Surrogate-model predictions

estimated r2SCAN+rVV10 gives Pm-3m LaPd3(111) on R-3m B6P(0001) (remark: this method failed a lab check: work of separation) an interface separation energy of 3.3 J/m^2.
estimated r2SCAN+rVV10 predicts that P6/mmm LaGa2(10-11) on P63/mmc Sr(0001) has an interface separation energy of 1.4 J/m^2.
estimated r2SCAN+rVV10 gives FeAl₃Si₂(100) (Pbcn) on a RuO₂(100) (P4₂/mnm) substrate an interface separation energy of 3.2 J/m^2.
estimated r2SCAN+rVV10 predicts that Ta₂Ni(101) (I4/mcm) on a CoAl(100) (Pm3̄m) substrate has an interface separation energy of 5.9 J/m^2.
estimated r2SCAN+rVV10 gives R-3m GeSb2Te4(0001) on Fm-3m RbI(100) an interface separation energy of 0.2 J/m^2.
estimated r2SCAN+rVV10 predicts that CuAl(001) (C2/m) on a ScSi(010) (Cmcm) substrate has an interface separation energy of 2.7 J/m^2.
estimated r2SCAN+rVV10 predicts that Mo₂N(001) (I4₁/amd) on a WC(101̄0) (P6̄m2) substrate has an interface separation energy of 4.2 J/m^2.
estimated r2SCAN+rVV10 predicts that Ag₂ZnSiS₄(010) (Pc) on a PbTiO₃(100) (P4mm) substrate has an interface separation energy of 0.5 J/m^2.
estimated r2SCAN+rVV10 predicts that Co(110) (Fm3̄m) on a Na(110) (Im3̄m) substrate has an interface separation energy of 1.5 J/m^2.
estimated r2SCAN+rVV10 predicts that NbN(101̄2) (P6̄m2) on a TiAlN₂(001) (P4/mmm) [rock salt (100)] substrate has an interface separation energy of 3.7 J/m^2.
estimated r2SCAN+rVV10 predicts that Ag(111) (Fm3̄m) on a LaRu₂(111) (Fd3̄m) substrate has an interface separation energy of 2 J/m^2.
estimated r2SCAN+rVV10 predicts that Ta₂B(211) (I4/mcm) on a Na(110) (Im3̄m) substrate has an interface separation energy of 1.4 J/m^2.
estimated r2SCAN+rVV10 gives Fm-3m Rh(111) on P-3m1 CaCd2As2(10-11) (remark: this method failed a lab check: work of separation) an interface separation energy of 2.1 J/m^2.
estimated r2SCAN+rVV10 predicts that I4/mmm In(110) on I41/a HfGeO4(001) (remark: this method failed a lab check: work of separation) has an interface separation energy of 0.5 J/m^2.
estimated r2SCAN+rVV10 gives Ti₉Se₂(010) (Pbam) on a LiPb(101̄1) (R3̄m) substrate an interface separation energy of 1.5 J/m^2.
estimated r2SCAN+rVV10 predicts that PbTiO₃(110) (Pm3̄m) on a LiO(0001) (P6₃/mmc) substrate has an interface separation energy of 1 J/m^2.